Approximate values: calculated results with some random noise added.

The approximate r2SCAN (Ansatz, on a learned potential's structure, grain ang: 14, mesh ang: 32, relaxed ang: 10) functional places the segregation energy per defect for a Mo Σ3(112) grain boundary with C at interstitial site 2 and a vacancy at the tight site (2-fold supercell) at -1.0 eV.
This section concerns Tc (0001) (P6_3/mmc)/VFeSb (110) (F-43m) (remark: this method failed a lab check: a barrier's change between two metals on one substrate), whose electron barrier in approximate r2SCAN+rVV10 with HSE06 band edges is about 0.31 eV.
The segregation energy (from the interior of Si0.5Ge0.5) obtained with approximate DFT-HSE06 for Si0.5Ge0.5 on Ge(001) with a substitutional Sb impurity (Ge or Si site) at the interface (1.55×10¹⁴ atoms/cm²) (remark: the alloy is an ordered stand-in) is 0.05 eV.
If you need the migration barrier (within the (0 0 1) plane) for N migration by the vacancy mechanism in SiC (P63mc, 4H, on C's site, paired with a vacancy of C, charge -1), approximate DFT-r2SCAN gives about 3.70 eV.
Entry for Mo0.25W0.75S2 on WTeS (remark: this method failed a lab check: barrier for holes): approximate r2SCAN+rVV10 with HSE06 band edges hole barrier from the lower sheet into the upper = -0.28 eV.
Going by approximate HSE06 + spin-orbit coupling, the hole barrier from the first layer into the second for the junction between Al0.5625Ga0.4375P0.6875Sb0.3125 and ZnS0.25Se0.625Te0.125 grown on Ge(110) should be about 0.78 eV.
Within the approximate r2SCAN+rVV10 with HSE06 band edges approximation, the conduction offset (film less substrate) for I4mm BaSrTi2O6(100) [perovskite (110)] on R-3m RbLaO2(10-14) takes the value about -3.2 eV.
Result for yttrium replacing calcium (Y(Ca)) in alpha-CaF2 (remark: the host may rearrange around Y_Ca(-1)), approximate PBE0 level, transition level above valence band (+1/-1): about 9.46 eV.
For the nitrogen–nitrogen complex (N(O)–N(O)) in rhombohedral LaAlO3, we find the approximate DFT-HSE06 binding energy (positive if they attract) (Fermi level at the valence band's top) to be about -0.2 eV.
Within approximate DFT-HSE06, the binding energy (positive if they attract) (between neutral defects) for the titanium–vacancy complex (Ti(Zr)–V(O)) in m-ZrO2 comes to about 1.1 eV.
In this work, the free energy of segregation to grain boundaries for Pd in Al at 650 K at the approximate DFT-r2SCAN level is about -0.19 eV.
